Estimated by a model fitted to DFT

Compound & System & Method & Remark & Trap level E$_t$ − E$_v$ (0/+) [eV] \\
\hline
4H-SiC & substitutional Pd on the C site complexed with interstitial Na & ML-HSE06 & shallow levels aren't counted & 1.52 \\